Estimated by a model fitted to DFT

## cubic PbTe(100) covered by cubic Nb3Sn(100)
surrogate r2SCAN+rVV10 results
remark: this method failed a lab check: work of separation
work of separation: 1.72 J m⁻²

## tetragonal Ti4O5(101) covered by orthorhombic FeAl6(111)
surrogate r2SCAN+rVV10 results
work of separation: 2.9 J m⁻²

## rhombohedral CdCl2(0001) covered by monoclinic TaS3(10-1)
surrogate r2SCAN+rVV10 results
remark: this method failed a lab check: work of separation
work of separation: 0.17 J m⁻²

## trigonal V6C5(0001) covered by hexagonal Ta5N6(0001)
surrogate r2SCAN+rVV10 results
work of separation: 3.45 J m⁻²

## tetragonal Cr5B3(001) covered by hexagonal Be(0001)
surrogate r2SCAN+rVV10 results
work of separation: 5.27 J m⁻²

## Pd(001) in contact with BaF2(110) (fluorite type)
surrogate r2SCAN+rVV10 results
remark: this method failed a lab check: a work of adhesion's change between two substrates
work of separation: 0.54 J m⁻²

## Bi(0001) in contact with LaInO3(001) (orthorhombic perovskite type)
surrogate r2SCAN+rVV10 results
remark: this method failed a lab check: a work of adhesion's change between two substrates
work of separation: 0.48 J m⁻²

## chalcopyrite CaGeN2(110) covered by orthorhombic PtSi(100)
surrogate r2SCAN+rVV10 results
remark: this method failed a lab check: work of separation
work of separation: 2.56 J m⁻²